These calculated values have been blurred a little, so none is exact

monoclinic HfO$_{2}$ (space group P2$_{1}$/c, monoclinic), defect pair of calcium at the hafnium position and silicon at the hafnium position; approximate HSE06 (remark: the host may rearrange around Ca_Hf–Si_Hf(0); the host may rearrange around Ca_Hf(0)); pairing energy for Ca$_{Hf}^{0}$ + Si$_{Hf}^{0}$ ⇌ (Ca$_{Hf}$–Si$_{Hf}$)$^{0}$ (energy released on pairing): 1.41 eV
monoclinic ordered Hf$_{0.5}$Zr$_{0.5}$O$_{2}$ (space group Pc, monoclinic), defect pair of lanthanum at the hafnium position and strontium at the hafnium position, modeled as an ordered alloy; approximate HSE06; pairing energy for Fermi level in the middle of the gap (energy released on pairing): -0.46 eV
alpha-Al$_{2}$O$_{3}$, defect pair of carbon at the aluminum position and chlorine at the oxygen position; approximate HSE06 (remark: C_Al–Cl_O can rearrange into a lower defect); pairing energy for C$_{Al}^{0}$ + Cl$_{O}^{+}$ ⇌ (C$_{Al}$–Cl$_{O}$)$^{+}$ (energy released on pairing): 1.73 eV